ML estimates for known or invented materials:

When InP0.9375Sb0.0625/In0.875Al0.125P on InP(001) is calculated with ML-HSE06 + spin-orbit coupling (remark: this method failed a lab check), the valence band step from In<sub>0.875</sub>Al<sub>0.125</sub>P to InP<sub>0.9375</sub>Sb<sub>0.0625</sub> is 0.23 eV.
When Cs2TeO2Cl4 (C2/m) is calculated with ML-r2SCAN and r2SCAN+rVV10, the optical dielectric constant is 2.98.
We ran ML-r2SCAN+rVV10 on KCdBr<sub>2</sub>Cl (P2<sub>1</sub>/m, monoclinic) and found that its m<sub>h</sub>* is 3.06 mₑ.
When a-S-As-Ga (25 at.% As and 10 at.% Ga, balance S) is calculated with ML-r2SCAN+D3 (remark: a learned potential made the glass), the energy of formation is -0.18 eV/atom.
When Ba<sub>8</sub>Pt<sub>3</sub>Au (R-3m, rhombohedral) is calculated with ML-r2SCAN+rVV10, the shear modulus μ is 6.5 GPa.
When Cl on O's site in Nb2MoO8 (P1) (in the growth that favours it most) is calculated with ML-r2SCAN with HSE06 band edges (remark: further charges may be stable), the energy of defect formation with the Fermi level at the gap centre is 0.49 eV.
When La<sub>2</sub>Y<sub>3</sub>Mg<sub>9</sub>Sn<sub>12</sub> (P-1, triclinic) is calculated with ML-DFT (r2SCAN), the predicted band gap is 0.00 eV.
We ran ML-r2SCAN+U on CuNi<sub>2</sub>O<sub>3</sub> (021) (C2/m, monoclinic) and found that its ionization potential (IP) is 4.94 eV.
We ran ML-DFT (r2SCAN) on La<sub>3</sub>C<sub>2</sub>Br (0001) (P-3m1, trigonal) and found that its ionization potential (IP) is 4.21 eV.
When Ta<sub>3</sub>O<sub>7</sub>F (Cmm2, orthorhombic) is calculated with ML-hybrid DFT (HSE06), the predicted band gap is 3.92 eV.
We ran ML-hybrid DFT (HSE06) on C15H17ClN2O (P-1) and found that its predicted band gap is 3.89 eV.
We ran ML-r2SCAN+rVV10 on the anti-CdI2-type Ta<sub>2</sub>C(01−12)/Ag(111) interface (remark: this method failed a lab check) and found that its ideal work of separation is 2.64 J m⁻².
When FrSrSmSb2S7 (P21) is calculated with ML-r2SCAN+rVV10, the compression modulus is 28.9 GPa.
We ran ML-r2SCAN+rVV10 on cubic CuI(110) with a hexagonal WS<sub>2</sub>(0001) overlayer (remark: this method failed a lab check) and found that its ideal work of separation is 0.19 J m⁻².
When a missing Mg atom in BaMgSe<sub>2</sub> (Pnma, orthorhombic) is calculated with ML-hybrid DFT (HSE06) (remark: further charges may be stable), the trap level E<sub>t</sub> − E<sub>v</sub> (0/-1) is 0.68 eV.
We ran ML-r2SCAN+rVV10 on the VTe<sub>2</sub>/monolayer SnO junction and found that its work of separation without relaxation is 0.23 J m⁻².